Surrogate-model predictions

## θ-Al2O3, As_Al-Ga_O complex
surrogate HSE06 results
binding energy of the pair in charge state +2: 1.99 eV

## 4H-SiC, nearest-neighbor pair of interstitial cobalt and substitutional beryllium on the silicon sublattice
surrogate HSE06 results
defect-pair binding energy for Be_Si(-2) + Co_i(+1) → Be_Si–Co_i(-1): 2.14 eV

## wurtzite GaN, nearest-neighbour pair of Mn substituting for Ga and the Ti-on-Ga substitution
estimated HSE06 results
defect-pair binding energy for Mn_Ga(-1) + Ti_Ga(+1) → Mn_Ga–Ti_Ga(0): 0.66 eV

## o-HfO2 [Pca21], nearest-neighbor pair of selenium at an oxygen site and substitutional iron on the hafnium sublattice
ML-HSE06 results
binding energy (positive if they attract) (Fe_Hf(-1) + Se_O(0) → Fe_Hf–Se_O(-1)): 0.75 eV